Surrogate-model predictions (not simulated directly):

| compound | symmetry | system | method | E$_{surf}$ [J/m²] |
|---|---|---|---|---|
| (311) Si$_{2}$PdGa$_{3}$ surface | P2$_{1}$2$_{1}$2$_{1}$, #19 | - | ML-r2SCAN | 0.91 |
| (111) Ga$_{3}$V surface | Pm$\bar{3}$m, #221 | - | ML-r2SCAN | 0.78 |
| (013) Th$_{4}$Ca$_{2}$H$_{13}$ surface | Pmm2, #25 | - | ML-r2SCAN | 0.93 |
| (102) Co$_{2}$Mg$_{3}$La$_{9}$ surface | I$\bar{4}$2m, #121 | - | ML-r2SCAN | 0.77 |
| (100) Zn$_{12}$Cd$_{4}$Se$_{15}$ surface | I$\bar{4}$3m, #217 | - | ML-r2SCAN | 0.56 |
| Li7Sc4VS12 | P3m1 | (11-20) surface | ML-r2SCAN | 0.52 |
| (100) YLaSe surface | P4/nmm, #129 | - | ML-r2SCAN | 0.84 |
| (100) BaMg$_{2}$F$_{6}$ surface | P4$_{2}$/mnm, #136 | - | ML-r2SCAN | 0.58 |
| (010) CrFeSr$_{2}$O$_{6}$ surface | P$\bar{1}$, #2 | - | ML-r2SCAN | 0.98 |
| Sc4Ni9Al24 | C2/m | (20-1) surface | ML-r2SCAN | 1.72 |
| NaCuO2 | P21/m | (011) surface | ML-r²SCAN+U | 0.50 |
| SrRhGaTiO6 | P4/nmm | (102) surface | ML-r2SCAN | 1.44 |
| (111) BiMnO$_{5}$As surface | P$\bar{1}$, #2 | - | ML-r2SCAN | 0.56 |
| (001) Pd$_{2}$Al$_{3}$ surface | P4/mmm, #123 | - | ML-r2SCAN | 1.33 |
| (22$\bar{3}$) Fe$_{6}$SrK$_{6}$Te$_{6}$Se$_{4}$ surface | C2, #5 | - | ML-r²SCAN+rVV10 | 0.41 |
| (10$\bar{1}$0) Au$_{5}$Y$_{3}$ surface | P$\bar{6}$2m, #189 | - | ML-PBEsol | 1.22 |